tetragonal Bi₂ClO₄Sc (P4/mmm) | ML-r2SCAN | hole effective mass: 1.0 m0
tetragonal ordered Hg₀.₈Cd₀.₂Se (I4̄m2), (112) slab | ML-r²SCAN+rVV10 | surface energy σ: 0.3 J m-2
tetragonal BeN₂Nb (P4/mmm), (111) slab | ML-r2SCAN | surface energy σ: 1.1 J m-2
CdGa2SiAs4 (I-42m), Cd migration by the vacancy mechanism, charge: 2, path: the easiest | ML-HSE06 on a learned potential's paths | migration barrier: 1.4 eV
melt-quenched amorphous K–Si–O (43.5 at.% K, 11.6 at.% Si and 44.9 at.% O) | ML-r²SCAN with HSE06's shift (remark: a learned potential made the glass; this method failed a lab check) | estimated band gap energy by the Tauc method: 3.9 eV
monoclinic CaCs₂S₂ (C2/m) | ML-r²SCAN+rVV10 | estimated band gap: 2.9 eV
Si/Si₀.₉₀₆₂₅Ge₀.₀₉₃₇₅, coherently strained to (001)-oriented Si | ML-HSE06 + SOC (remark: this method failed a lab check) | conduction band offset ΔEc (positive if lower in the first layer): 0.0 eV
tungsten containing dissolved mercury at 550 kelvin | ML-r2SCAN | ΔG_seg (bulk → GB): -1.8 eV